Surrogate-model predictions

ML-HSE06 run on rutile GeO2 (P42/mnm), Ba on Ge's site next to interstitial O finished: pairing energy ((Ba(Ge)-O(i))^2+ formed from Ba(Ge)^+ + O(i)^+, energy released on pairing) = 1.32 eV
ML-HSE06 run on HfSiO4 (I41/amd), Al on Si's site next to B on Si's site (remark: shallow levels aren't counted) finished: E(0/-) - E_VBM = 1.42 eV
ML-estimated HSE06 run on InGaZnO4 (P2/m), Si on Ga's site next to Sr on In's site, an ordered alloy finished: pairing energy ((Si(Ga)-Sr(In))^+ formed from Si(Ga)^+ + Sr(In)^0, energy released on pairing) = 0.27 eV
ML-predicted HSE06 run on sphalerite (ZnS), Mg(Zn)-N(S) associate finished: pairing energy ((Mg(Zn)-N(S))^0 formed from Mg(Zn)^0 + N(S)^0, energy released on pairing) = 0.42 eV
ML-predicted HSE06 run on monoclinic Ga2O3, Hf(Ga)-Ta(Ga) associate (remark: shallow levels aren't counted) finished: E(2+/+) - E_VBM = 3.41 eV
surrogate HSE06 run on diamond-cubic Ge (Fd-3m), interstitial Be next to interstitial Cl finished: pairing energy ((Be(i)-Cl(i))^+ formed from Be(i)^0 + Cl(i)^+, energy released on pairing) = 1.14 eV
ML-HSE06 run on h-BN, Lu(B)-C(i) associate finished: pairing energy ((Lu(B)-C(i))^- formed from Lu(B)^0 + C(i)^-, energy released on pairing) = 1.68 eV
surrogate HSE06 run on rhombohedral LaAlO3 (R-3c), P on La's site next to interstitial K finished: pairing energy ((P(La)-K(i))^3+ formed from P(La)^2+ + K(i)^+, energy released on pairing) = 0.35 eV
ML-predicted HSE06 run on alpha-GaN, Ti(Ga)-O(i) associate (remark: shallow levels aren't counted) finished: E(+/-) - E_VBM = 2.1 eV
ML-estimated HSE06 run on tetragonal SrTiO3 (I4/mcm), Ca on Ti's site next to P on Sr's site finished: pairing energy ((Ca(Ti)-P(Sr))^+ formed from Ca(Ti)^2- + P(Sr)^3+, energy released on pairing) = 0.8 eV
surrogate HSE06 run on bulk 2H-MoS2 (P6_3/mmc, no. 194), Te hopping between interstitial positions, q=0 finished: migration barrier = 0.9 eV
ML-r²SCAN run on CdTe (F-43m), W migration by the interstitial mechanism, zinc-blende, charge +2 finished: migration barrier = 1.02 eV